ML-DFT-r2SCAN gives orthorhombic Y2BiSbO8 (Cmmm) (temperature: 300) a mean lattice thermal conductivity with one isotope of each element at 300 K by the Boltzmann equation in r2SCAN of 14.5 W/(m K). ML-r²SCAN+rVV10 predicts that orthorhombic Ag3PS4 (Pmn2_1) has a mean lattice thermal conductivity with one isotope of each element at 300 K by the Boltzmann equation in r2SCAN of 0.40 W/(m K). ML-DFT-r2SCAN predicts that SrBeGaSi5As2 (I212121) has a mean lattice thermal conductivity with one isotope of each element at 300 K by the Boltzmann equation in r2SCAN of 6.3 W/(m K). ML-DFT-r2SCAN gives orthorhombic CaZn3S4 (Cmc2_1) (at 300 kelvin) an isotopically pure lattice thermal conductivity of 4.5 W/(m K).